{"formula": "K2PtCl6(100) [Fm-3m]/LaScO3(001) [Pnma] heterointerface", "xc": "ML-r²SCAN+rVV10 with HSE06 band edges", "valence offset (film less substrate) [eV]": -1.00}
{"formula": "1L-α-In2Se3 (tetrahedral In down)/WSi2(110)", "xc": "ML-r²SCAN+rVV10 with HSE06 band edges", "remark": "this method failed a lab check", "electron barrier [eV]": 0.15}
{"formula": "SrNiSnAs", "sg": "#63", "xc": "ML-r2SCAN", "plasma frequency [eV]": 3.92}
{"formula": "ordered AgGa0.5Al0.5O2 (001) surface", "sg": "#12", "case": "from the bulk band edges", "xc": "ML-r2SCAN", "ionization energy [eV]": 4.13}
{"formula": "ordered Mg0.25Zn0.75P", "sg": "#215", "xc": "ML-r²SCAN+rVV10", "remark": "without LO-TO splitting", "highest zone-center phonon [cm⁻¹]": 413}
{"formula": "Cu3Ga3Te4Se2", "sg": "C2", "case": "As on Se's site, in the growth that favours it most", "xc": "ML-r²SCAN+rVV10 with HSE06 band edges", "remark": "further charges may be stable", "formation energy with Fermi level in mid gap [eV]": 0.13}
{"formula": "La2Hf2O7(110) [Fd-3m] covered by YCu5(0001) [P6/mmm]", "xc": "ML-r²SCAN+rVV10 with HSE06 band edges", "remark": "this method failed a lab check", "electron barrier [eV]": 1.82}
{"formula": "PbGe51 (2-1-13) surface", "sg": "#146", "xc": "ML-r2SCAN", "surface energy [J/m²]": 1.06}
{"formula": "1L-WSSe (Se side down)/TiC(100)", "xc": "ML-r²SCAN+rVV10", "unrelaxed work of separation [J/m²]": 0.42}
{"formula": "HgGa4As4Se", "sg": "#160", "case": "Mo_Ga defect, at the defect's most favorable μ limit", "xc": "ML-r²SCAN+rVV10 with HSE06 band edges", "remark": "further charges may be stable", "formation energy with Fermi level in mid gap [eV]": 2.70}
{"formula": "amorphous Bi72Pb28 oxide", "xc": "ML-r2SCAN", "remark": "a learned potential made the glass", "static dielectric constant": 22.5}
{"formula": "Pr2BC2", "sg": "#164", "xc": "ML-r²SCAN, quasi-harmonic to first order", "mean linear thermal expansion at 300 K by r2SCAN [10⁻⁶/K]": 7.1}